Approximate values: calculated results with some random noise added.

The predicted minimum segregation energy for vanadium in the Ir matrix (T = 850 K), using approximate DFT-r2SCAN, is -0.5 eV.
The minimum segregation energy for Na in the Pt matrix (T = 550 K), according to approximate DFT-r2SCAN, is about -0.57 eV.
Evaluating the minimum segregation energy for Sn-doped hcp-Co at 700 K with approximate DFT-r2SCAN gives -0.65 eV.
This section concerns Y in the Ta matrix (T = 400 K), whose minimum segregation energy in approximate DFT-r2SCAN is about -1.74 eV.
With approximate DFT-r2SCAN, the minimum segregation energy for P in Ti at 600 K is about -0.96 eV.
If you need the minimum segregation energy for Re in the Ti matrix (T = 750 K), approximate DFT-r2SCAN gives about -0.94 eV.
For reference, the approximate DFT-r2SCAN minimum segregation energy for Cd in the Ti matrix (T = 900 K) is -0.1 eV.
The short answer is that the approximate DFT-r2SCAN minimum segregation energy for Sr in the Co matrix (T = 400 K) is about -3.6 eV.
Note that the approximate DFT-r2SCAN minimum segregation energy for Si in Pt at 450 K is about -1.66 eV.
At the approximate DFT-r2SCAN level, the minimum segregation energy for B in Mo at 600 K is about -3.9 eV.
Entry for Co in the Rh matrix (T = 500 K): approximate DFT-r2SCAN minimum segregation energy = -0.15 eV.
Approximate DFT-r2SCAN minimum segregation energy for S in the Au matrix (T = 600 K): about -0.78 eV.
Within approximate DFT-r2SCAN, the minimum segregation energy for Ta in the Ag matrix (T = 500 K) comes to 0.10 eV.
Approximate DFT-r2SCAN minimum segregation energy for Au in the Pt matrix (T = 500 K): -0.1 eV.
Next is Zr in the Ru matrix (T = 850 K), where approximate DFT-r2SCAN puts the minimum segregation energy at -1.0 eV.
